Estimates for ideal, clean interfaces

{"formula": "cubic C (110) on a stannite Cu2CdGeTe4 (110) substrate", "xc": "ML-r2SCAN+rVV10", "ideal work of separation [J/m²]": 1.54}
{"formula": "cubic CoSi (100) on a cubic YMg (100) substrate", "xc": "ML-r2SCAN+rVV10", "ideal work of separation [J/m²]": 3.11}
{"formula": "Pmmn Cu3Al(100) on Pm-3m ScAl3(111)", "xc": "ML-r2SCAN+rVV10", "ideal work of separation [J/m²]": 2.71}
{"formula": "cubic GaSb (111)A on a cubic CuI (111)A substrate", "xc": "ML-r2SCAN+rVV10", "ideal work of separation [J/m²]": 0.53}
{"formula": "P63/mmc CaIn2P2(0001) on C2/m As2Te3(100)", "xc": "ML-r2SCAN+rVV10", "ideal work of separation [J/m²]": 0.97}
{"formula": "tetragonal MgSiAs2 (100) on an α-CdP2 (110) substrate", "xc": "ML-r2SCAN+rVV10", "ideal work of separation [J/m²]": 1.39}
{"formula": "orthorhombic Al4CO4 (110) on a hexagonal BeO (0001)A substrate", "xc": "ML-r2SCAN+rVV10", "ideal work of separation [J/m²]": 1.74}
{"formula": "tetragonal BaCu2O2 (101) on a tetragonal TlInSe2 (211) substrate", "xc": "ML-r2SCAN+rVV10", "ideal work of separation [J/m²]": 1}
{"formula": "cubic LuS (100) on a β-Ta2N (0001) substrate", "xc": "ML-r2SCAN+rVV10", "ideal work of separation [J/m²]": 2.83}
{"formula": "tetragonal PdHg (101) on a rhombohedral KLuS2 (10-11) substrate", "xc": "ML-r2SCAN+rVV10", "remark": "this method failed a lab check: work of separation", "ideal work of separation [J/m²]": 0.51}
{"formula": "tetragonal YSi2 (101) on a fcc Ag (111) substrate", "xc": "ML-r2SCAN+rVV10", "ideal work of separation [J/m²]": 1.83}
{"formula": "hexagonal CdS (10-10) on a trigonal Ac2O3 (0001) substrate", "xc": "ML-r2SCAN+rVV10", "ideal work of separation [J/m²]": 1.12}
{"formula": "I4/mmm TiGa3(001) on I4/mcm Cr5B3(001)", "xc": "ML-r2SCAN+rVV10", "ideal work of separation [J/m²]": 5.58}
{"formula": "P3121 BiPO4(10-10) on P43212 Y2Ge2O7(100)", "xc": "ML-r2SCAN+rVV10", "ideal work of separation [J/m²]": 1.32}
{"formula": "tetragonal HfH2 (101) on a rhombohedral BaSiF6 (11-20) substrate", "xc": "ML-r2SCAN+rVV10", "remark": "this method failed a lab check: work of separation", "ideal work of separation [J/m²]": 0.45}
{"formula": "fcc Ac (100) on a cubic BaSnO3 (100) substrate", "xc": "ML-r2SCAN+rVV10", "remark": "this method failed a lab check: work of separation", "ideal work of separation [J/m²]": 3.27}